Estimates, from a fitted model

# ML-estimated atomic volume [Å³]; ML-estimated formation enthalpy [eV/atom]; ML-estimated thermal conductivity [W/mK]; ML-estimated fusion temperature [K]
Sc2TlPbI9: 40.4 -1.09 0.402 800
Cu2 Ge2 O7 Sr1: 13.30 -1.85 3.23 1593
Al1 H1 O5 W1: 11.47 -2.36 3.55 1245
ZnSbF6: 14.09 -2.44 2.53 801
BiZn2 (Fd-3m): 24.0 0.05 13.3 599
La3 Sb1: 32.8 -0.77 6.6 1770
NaH$_5$C$_3$SClN (P$\bar{1}$): 12.70 -0.31 1.43 496
Ho2MgAgSb3: 26.7 -0.82 1.43 1518
Ni2(SeO3)2(SeO4): 12.61 -0.95 3.93 1013
In$_{0.8}$Ni$_{0.2}$TaO$_4$: 11.83 -2.60 3.77 1912
Lu2ZnS4: 22.7 -1.91 3.17 1810
Ba1 Bi2 Zn2: 29.6 -0.49 1.48 1099
CsZnH$_5$C$_2$P$_2$O$_6$: 12.60 -1.45 1.16 774
Ba1 H2 O4 Si2: 14.06 -2.37 2.37 964
B6 Ho2 Ti1 (Pbam): 10.65 -0.86 41.4 2767
Cu1 F2 K2 O4 S1: 14.99 -2.02 1.67 838
Rb2In12Te19: 36.3 -0.51 0.60 968
CuH$_6$C$_3$N$_{0.7}$O$_{2.3}$: 9.23 -0.42 1.66 447
Na1 P2 S8 Sb3: 24.5 -0.43 0.88 761
K3EuF6: 18.89 -3.45 2.06 1229
NaPrP$_2$H$_4$CS$_7$: 18.80 -0.68 0.94 733
B1 Fe1 Ho1 S4: 18.38 -1.20 1.87 1443
C12 O7 P2 Zn2: 15.31 -0.52 5.2 840
O7 Sc2 Si1 Zn2: 11.10 -3.05 3.30 1850